Estimates, from a fitted model

Columns: ML-estimated ion-clamped dielectric constant; ML-estimated heat conductivity [W/mK]; ML-estimated band gap [eV]; ML-estimated enthalpy of formation from the elements [eV/at.]; ML-estimated Debye temperature [kelvin]
GdDy₆In₃B₄O₂₁ 3.56, 2.9, 4.91, -3.2, 438
Hf₀.₉Zr₀.₁N₁.₂ 9.3, 7.5, 1.80, -1.9, 479
NdH2S2Br 4.76, 1.1, 3.27, -1.3, 233
Ba₂Nb₀.₀₅ScTa₀.₉₅O₆ 4.44, 4.7, 4.25, -3.6, 488
InBiTeS₂ 12.1, 0.63, 0.92, -0.44, 181
HfCsF 5.1, 1.4, 1.61, -1.8, 171
rhombohedral KTaS₂ (R-3m) 9.6, 5.1, 1.31, -1.4, 331
BaCo₀.₉₇Ni₀.₀₃S₂ 6.6, 1.2, 0.90, -1.4, 269
Ho6CoS10 6.6, 1.3, 1.60, -2.1, 286
Sm₂RuFeO₆ 6.1, 3.1, 0.85, -2.6, 402
K₃Ga₇Sb₂P₆ 9.2, 2.3, 1.22, -0.49, 266
Al₀.₉Ga₀.₁F₃ 1.90, 9, 10.89, -3.9, 603
Rb₀.₀₅Ag₀.₉₅F 3.09, 1.0, 3.02, -1.2, 189
Li₇CoCl₉ 2.89, 1.6, 4.11, -1.9, 339
GeCu₂SnS₄ 9.0, 1.3, 1.78, -0.43, 296
K₀.₉Na₀.₁Br 2.36, 1.9, 7.02, -2.0, 172